Estimated by a model fitted to DFT

With ML-predicted r2SCAN+rVV10, we obtain for C2/c Cu₆Sn₅(001) on P4/ncc Sr₃SiO₅(100) (remark: this method failed a lab check: work of separation) a work of separation of 1.19 J/m².
With ML-predicted r2SCAN+rVV10, we obtain for Fm-3m Pt(111) on P2₁3 PdGa(111) a work of separation of 3.27 J/m².
With ML-predicted r2SCAN+rVV10, we obtain for Fm-3m Pt(100) on Pm-3m HfIr₃(111) a work of separation of 4.97 J/m².
Calculations on Fd-3m Si(111) on P-3m1 CaCd₂P₂(10-11) with ML-predicted r2SCAN+rVV10 yield a work of separation of 1.26 J/m².
Calculations on Fd-3m Ge(110) on I-42d AgInS₂(110) with ML-predicted r2SCAN+rVV10 yield a work of separation of 1.57 J/m².
Calculations on I4/mmm Bi₂O₂Se(103) on Fm-3m Li₂O(111) with ML-predicted r2SCAN+rVV10 yield a work of separation of 0.52 J/m².
With ML-predicted r2SCAN+rVV10, we obtain for P6₃/mmc C(0001) on R-3c InF₃(01-12) (remark: this method failed a lab check: work of separation) a work of separation of 0.24 J/m².
With ML-predicted r2SCAN+rVV10, we obtain for P63/mmc La(0001) on Fm-3m Pt(111) a work of separation of 4.58 J/m².